Estimated by a model fitted to DFT

| crystal | method | remark | work of separation [J/m²] |
|---|---|---|---|
| Ta2Si(101) with an Al(001) overlayer | estimated r²SCAN+rVV10 | this method has passed no lab check, and failed one on pairs that react | 3.16 |
| orthorhombic MgGeN2(010) on tetragonal AlGaAs2(100) [zincblende (110)] | estimated r²SCAN+rVV10 | - | 1.2 |